Surrogate-model predictions

Pm-3m SrMg(100) on top of P4/mmm TiAl(110) by ML-r²SCAN+rVV10 → interface separation energy 1.92 J/m^2
Fm-3m GeTe(110) on Fd-3m Ge(100) by ML-r²SCAN+rVV10 → interface separation energy 1.38 J/m^2
Pm-3m RuAl(100) on top of P63mc AlN(11-20) by ML-r²SCAN+rVV10 (remark: this method failed a lab check: work of separation) → interface separation energy 2.99 J/m^2
R-3m Ti5Al2C3(0001) on top of P21/c Co2Al9(011) by ML-r²SCAN+rVV10 → interface separation energy 3.84 J/m^2